Compound, Space group, Functional, Interband ε2 (5 eV)
Ir8Rh2V, #12, ML-r2SCAN meta-GGA, 6.23